Estimated by a model fitted to DFT

estimated HSE06 predicts that the nearest-neighbour configuration of B at a site normally held by Si and N at a site normally held by Ge in zinc-blende SiGe (F-43m) (an ordered alloy) has a binding energy associated with B_Si(-1) + N_Ge(0) → B_Si–N_Ge(-1) of 0.02 eV.
surrogate HSE06 predicts that a vacancy of Si next to interstitial N in silicon has an energy released by the reaction v_Si(-1) + N_i(0) → v_Si–N_i(-1) of 2.76 eV.
ML-predicted HSE06 predicts that a nearest-neighbor pair of an iron atom at an interstitial site and magnesium replacing a gallium atom in zinc-blende GaAs has a complex binding energy for total charge 0 of 0.5 eV.
ML-predicted HSE06 gives an extra, interstitial Cu atom beside Sr at a Zr site in monoclinic ZrO2 (P21/c) a binding energy (positive if they attract) (Sr_Zr(-2) + Cu_i(+1) → Sr_Zr–Cu_i(-1)) of 0.65 eV.
surrogate HSE06 predicts that a vacancy on the La site beside substitutional Na on the Al sublattice in rhombohedral LaAlO3 has a binding energy (positive if they attract) (Na_Al(0) + v_La(-3) → Na_Al–v_La(-3)) of 1.17 eV.
estimated HSE06 gives a complex of one Hf atom in place of a host Si atom and the Ga-on-O substitution at nearest-neighbour separation in α-quartz SiO2 a binding energy with the Fermi level at mid-gap of 0.69 eV.
ML-estimated HSE06 predicts that a Mo atom occupying a Si site paired with a Ti_Hf substitution in hafnon, HfSiO4 has a binding energy for all-neutral constituents of 0.75 eV.
ML-predicted HSE06 gives an extra Li atom between lattice sites and Sn at a site normally held by In side by side in cubic In2O3 an association energy for Sn_In(+1) + Li_i(+1) → Sn_In–Li_i(+2) of -0.35 eV.
ML-predicted HSE06 gives Mg on Ga's site next to interstitial Co in beta-Ga2O3 (C2/m) a binding energy (positive if they attract) (Mg_Ga(-1) + Co_i(+1) → Mg_Ga–Co_i(0)) of 0.62 eV.
estimated HSE06 predicts that the As_N-Ge_Al complex in wurtzite AlN (P63mc) has a binding energy (positive if they attract) (As_N(+2) + Ge_Al(+1) → As_N–Ge_Al(+3)) of -0.84 eV.
estimated HSE06 gives B on Hf's site next to Si on Hf's site in monoclinic HfO2 (P21/c) a Fermi-level-dependent binding energy at the host's own trapped hole's level of 0.89 eV.
estimated HSE06 predicts that a complex of a Na atom occupying a Zn site and interstitial Ni in wurtzite ZnO has a binding energy (positive if they attract) (Na_Zn(-1) + Ni_i(+2) → Na_Zn–Ni_i(+1)) of 1.52 eV.
surrogate HSE06 gives Al on Zr's site next to Na on Hf's site in HfZrO4 (Pc) (an ordered alloy) a binding energy (Fermi level at mid-gap) of -0.12 eV.
surrogate HSE06 gives an As atom occupying a N site paired with an I_N substitution in wurtzite GaN (P63mc) a binding energy for As_N(0) + I_N(+2) → As_N–I_N(+2) of 0.08 eV.
ML-predicted HSE06 gives the first-neighbour pair formed by an interstitial Fe atom and substitutional Al on the C site in 4H-SiC a E_B (neutral) of 1.87 eV.
ML-HSE06 predicts that Si at a site normally held by Zn adjacent to Be on the Zn sublattice in zinc-blende ZnSe (F-43m) has a binding energy (Fermi level at mid-gap) of 0.1 eV.